Approximate values: calculated results with some random noise added.

Using approximate DFT-r2SCAN, we find that the metastable (5+/4+) defect level above the top of the valence band for a nearest-neighbor C_O–V_O pair in ferroelectric orthorhombic HfO2 (remark: C_O–v_O(+4) may not be converged) is 1.45 eV.
If you need the unrelaxed W_sep for a NbC(100) contact to 1L-arsenene, approximate r²SCAN+rVV10 gives about 1.44 J/m2.
Question: For migration of the manganese interstitial in SiC (P6_3mc, No. 186, 4H, +1 charge state) (remark: The lowest form's or the saddle's largest moves, in the smaller cell and then in HSE06, add up to over 0.8 Å, so HSE06's value is less sure; At the highest saddle the closed shell isn't the lowest electronic state; If the spin changes on the way, to 2 unpaired electrons, the barrier in r2SCAN in the smaller cell could be as low as 3.01 eV; If the spin changes on the way, to 4 unpaired electrons, the barrier in r2SCAN could be as low as 2.41 eV; If the spin changes on the way, to 4 unpaired electrons, the barrier in HSE06 could be as low as 2.28 eV), what is the Em (3D, upper bound) in approximate DFT-r2SCAN? Answer: about 4.2 eV.
For a nearest-neighbor Sn_C–V_C pair in diamond (C), the (1-/2-) defect level above the top of the valence band at the approximate DFT-HSE06 level of theory is about 2.75 eV.
This section concerns a Σ9(114) grain boundary in Mo, second form, with S in hole 2, whose mean segregation energy ΔE_seg per point defect in approximate r²SCAN (Ansatz, relaxing) is -2.5 eV.
With approximate HSE06+SOC, the ΦBn shift for the gallium impurity occupying silicon site 3 in plane 2, surrounded by 4 Si, at an amorphous Zr0.50Si0.50 contact on silicon (sample 1) is about 0.2 eV.
[approximate r²SCAN with HSE06 band edges] The Schottky barrier Φp for a CuAl/GaAs(100) Schottky junction (remark: this method failed its lab check) is about 1.30 eV.
Method: approximate r²SCAN (Ansatz, on VASP's structure, force limit: 0.01); property: ΦBn shift; structure: an amorphous Ti0.50Si0.50 contact on Si (sample 18) with C in place of the Si atom at site 12 in the film (adjacent to 8 Ti and 1 Si); value: 0.0 eV.
For reference, the approximate r²SCAN (Ansatz, relaxing) mean segregation energy ΔE_seg per point defect for Ir Σ3(111) with substitutional P at one expanded GB site in a cell of 3 times the boundary area is about -0.4 eV.
We report the approximate DFT-HSE06 E_bind (energy released on pairing) for neutral defects for a nearest-neighbor P_Ge–Si_Ge pair in hexagonal GeO2 as about 0.23 eV.
When the YOBr/CdBr2 vdW heterojunction (remark: this method failed a lab check: barrier for holes) is treated with approximate r²SCAN+rVV10 with HSE06 band edges, the VBM of CdBr2 relative to YOBr is about 0.1 eV.
For a system consisting of the HfSeS/ZrSeS vdW heterojunction (remark: this method failed a lab check: barrier for holes), the approximate r²SCAN+rVV10 with HSE06 band edges VBM of ZrSeS relative to HfSeS is -0.26 eV.
Turning to a nearest-neighbor Mg_Ti–V_Sr pair in antiferrodistortive SrTiO3 (remark: sensitive to the host's soft mode; the perfect host can distort, which the reference lacks; the host may rearrange around Mg_Ti–v_Sr(0); the host may rearrange around Mg_Ti(0); the host may rearrange around v_Sr(0)), the approximate DFT-HSE06 E_bind (energy released on pairing) for neutral defects amounts to 0.25 eV.
In the approximate r²SCAN+rVV10 with HSE06 band edges description of the cubic ZrO2(111)/orthorhombic Sr2PdO3(001) interface, the VBM of ZrO2 relative to Sr2PdO3 is -1.6 eV.
The approximate DFT-r2SCAN functional places the energy change on moving the impurity from bulk germanium to the interface for an interfacial Sn_Ge or Sn_Si defect in the Ge/Si(001) heterostructure (1.69×10¹⁴ per cm²) at about -0.02 eV.
Going by approximate DFT-HSE06, the (2+/0) defect level above the top of the valence band for S on As's site next to Te on As's site in zinc-blende GaAs (F-43m) (remark: the host may rearrange around S_As–Te_As(0)) should be 1.0 eV.
Method: approximate HSE06+SOC; property: VBM of In0.25Al0.75As relative to Al0.375Ga0.625As0.8125Sb0.1875; structure: the InxAl1−xAs (x = 0.25)–Al0.375Ga0.625As0.8125Sb0.1875 heterointerface on In0.25Al0.75As(001); value: about -0.43 eV.
For reference, the approximate r²SCAN+rVV10 with HSE06 band edges CBM of BiFeO3 relative to K2Te for R3c BiFeO3(11-20) on Fm-3m K2Te(110) is about -0.23 eV.
